Rough figures, taken from calculations and perturbed at random.

Modelling Hf on Zr's site next to interstitial O in monoclinic ZrO2 (P21/c) with approximate HSE06, one finds that the metastable E_CBM - E(-1/0) is 2.64 eV.
This section concerns F on O's site next to a vacancy of O in rutile GeO2 (P42/mnm), whose metastable E_CBM - E(+2/+3) in approximate HSE06 is about 1.56 eV.
Here the metastable E_CBM - E(-1/0) for F on O's site next to Y on Hf's site in HfSiO4 (I41/amd) is given by approximate HSE06 as about 1.28 eV.
The short answer is that the approximate HSE06 metastable E_CBM - E(-2/-1) for F on O's site next to a vacancy of Ge in alpha-quartz GeO2 (P3121) (remark: F_O–v_Ge can rearrange into a lower defect) is about 0.8 eV.
Within the approximate HSE06 approximation, the metastable E_CBM - E(-1/0) for V_As-C_As in AlAs takes the value -0.18 eV.
Checked the approximate HSE06 metastable E_CBM - E(-2/-1) for Ge_Y-Ca_Y in cubic Y2O3 (Ia-3) and got about 1.74 eV.
When V_In-Zr_In in bixbyite In2O3 (Ia-3) (remark: the host may rearrange around Zr_In–v_In(+1)) is treated with approximate HSE06, the metastable E_CBM - E(0/+1) is 1.07 eV.
Next is interstitial H next to interstitial H in wurtzite AlN (P63mc), where approximate HSE06 puts the metastable E_CBM - E(-2/-1) at about 3.0 eV.
